Estimated by a model fitted to DFT

ML-predicted HSE06 run on quartz-type GeO2, substitutional Si on the Ge site next to the Al-on-Ge substitution (remark: shallow levels aren't counted) finished: energy of the +1/0 transition above the valence band top = 0.58 eV
ML-estimated HSE06 run on diamond cubic Si, Sb_Si-Co_i complex (remark: shallow levels aren't counted) finished: (+2/+1) level measured from the valence band maximum = 0.74 eV
estimated HSE06 run on Hf0.5Zr0.5O2 in hafnia's polar orthorhombic form, with Hf and Zr in alternate (001) planes, S substituting for O next to substitutional La on the Hf site (remark: shallow levels aren't counted) finished: thermodynamic charge transition level (+3/+1) from the valence band = 1.69 eV
ML-predicted HSE06 run on 2H-AlN, C_Al substitutional defect next to one Si atom in place of a host Al atom (remark: shallow levels aren't counted) finished: location of ε(-2/-4) above the valence band edge = 5.37 eV